Machine-learning estimates, not calculations

Calculations on a complex of substitutional beryllium on the aluminum sublattice and a nitrogen atom at an interstitial site in wurtzite AlN (P63mc) with surrogate HSE06 yield a neutral complex dissociation energy of 2.89 eV.
With surrogate HSE06, we obtain for a complex of S substituting for Ge and interstitial Cr in diamond-cubic Ge (Fd-3m) an energy released by the reaction S_Ge(0) + Cr_i(0) → S_Ge–Cr_i(0) of 1.39 eV.